compound & symmetry & case & theory & remark & result \\
\hline
Ba2Ge & Pnma & Mn on Ge's site, in the growth that favours it most & ML-r2SCAN with HSE06 band edges & further charges may be stable & formation energy with Fermi level in mid gap 0.61 eV \\
CaSnO3 & Pnma & interstitial H & an ML model of the study of a defect (r2SCAN, against HSE06's band edges, with one trapped carrier's self-interaction removed) & further charges may be stable & defect's formation energy in mid-gap, under the growth that favours it 0.06 eV \\
CdSnAsP & I212121, No. 24 & C(P) defect, defect formation energy minimized over growth conditions & ML-r2SCAN+rVV10 with HSE06 band edges & further charges may be stable & formation energy with Fermi level in mid gap 2.80 eV \\
Ba2SiSe4 & P21/m, No. 11 & N(Se) defect, defect formation energy minimized over growth conditions & ML-r2SCAN+rVV10 with HSE06 band edges & further charges may be stable & formation energy with Fermi level in mid gap 2.38 eV \\
InGeTe3 & R-3, No. 148 & Se(Te) defect, defect formation energy minimized over growth conditions & ML-r2SCAN+rVV10 with HSE06 band edges & further charges may be stable & formation energy with Fermi level in mid gap 0.06 eV \\
Sb3AsS6 & Pmc21, No. 26 & H(i) defect & an ML model of the study of a defect (r2SCAN+rVV10, against HSE06's band edges) & further charges may be stable & defect's formation energy in mid-gap, under the growth that favours it 0.35 eV \\
BaMg2Bi2 & P-3m1, No. 164 & Fe(Mg) defect, defect formation energy minimized over growth conditions & ML-r2SCAN+rVV10 with HSE06 band edges & further charges may be stable & formation energy with Fermi level in mid gap 1.54 eV \\
Cd7ZnTe8 & F-43m, No. 216 & C(i) defect & an ML model of the study of a defect (r2SCAN+rVV10, against HSE06's band edges) & further charges may be stable & defect's formation energy in mid-gap, under the growth that favours it 5.20 eV \\